| compound | space group | theory | Debye temperature θD from the average phonon frequency [K] |
|---|---|---|---|
| tetragonal potassium tetrafluoroaurate (KAuF4) | I4/mcm, No. 140 | ML-r²SCAN | 468 |
| rhombohedral Li3Ag3Mo2O6F6 | R-3, No. 148 | ML-r²SCAN | 581 |
| orthorhombic ZrP2Se7 | Fddd, No. 70 | ML-r²SCAN+rVV10 | 365 |
| 8H perovskite NaBa4Ru3O12 | - | ML-r²SCAN | 588 |
| monoclinic ZnFeSi2O6 | C2/c, No. 15 | ML-r²SCAN+U | 889 |
| orthorhombic Al2ZrO5 | Cmcm, No. 63 | ML-r²SCAN | 836 |
| KNaPH | P3m1 | ML-r²SCAN+rVV10 | 670 |
| orthorhombic Ag2FeCr2O8 | Amm2, No. 38 | ML-r²SCAN | 657 |
| cubic GdIr3C | Pm-3m, No. 221 | ML-r²SCAN | 362 |
| hexagonal sodium metathioborate (NaBS2) | P6/mmm, No. 191 | ML-r²SCAN | 603 |
| cubic MgRhSe | F-43m, No. 216 | ML-r²SCAN | 328 |
| RbLa2RuO6 | P21/c | ML-r²SCAN | 555 |
| trigonal SrNbVO6 | P312, No. 149 | ML-r²SCAN | 693 |
| rhombohedral CrSeO3 | R-3, No. 148 | ML-r²SCAN+U | 739 |
| orthorhombic AcFeO3 | Pnma, No. 62 | ML-r²SCAN+U | 561 |
| tetragonal Sr2CaSO6 | I4/m, No. 87 | ML-r²SCAN | 738 |
| orthorhombic K2InMoF6 | Pmmn, No. 59 | ML-r²SCAN+U | 377 |
| Zn2Pt3O8 | C2/m | ML-r²SCAN | 728 |
| orthorhombic KOsO3 | Pnma, No. 62 | ML-r²SCAN | 625 |
| cubic TiIr2 | Pa-3, No. 205 | ML-r²SCAN | 321 |
| tetragonal bismuth scandate (BiScO3) | P-42_1m, No. 113 | ML-r²SCAN | 586 |
| orthorhombic Ti9Nb3Ge4 | Amm2, No. 38 | ML-r²SCAN | 382 |
| hexagonal ordered Ba0.25Sr0.75Br2 | P6_3mc, No. 186 | ML-r²SCAN+rVV10 | 181 |
| BaLaLiS3 | Pnma | ML-r²SCAN+rVV10 | 368 |
| rhombohedral ScCo6Ge4 | R-3m, No. 166 | ML-r²SCAN | 380 |
| cubic PdAl | Pm-3m, No. 221 | ML-r²SCAN | 358 |
| rhombohedral Bi2TeSe2 | R-3m, No. 166 | ML-r²SCAN+rVV10 | 178 |
| tetragonal Ra3CoON2 | P4/mmm, No. 123 | ML-r²SCAN | 366 |
| hexagonal CsRbCu6S4 | P6_3/m, No. 176 | ML-r²SCAN | 294 |
| cubic Ti6Rh7Al16 | Fm-3m, No. 225 | ML-r²SCAN | 455 |
| tetragonal Rb3GeCl5 | I4/mcm, No. 140 | ML-r²SCAN+U+rVV10 | 215 |
| rhombohedral Tl6SeO6 | R-3, No. 148 | ML-r²SCAN | 395 |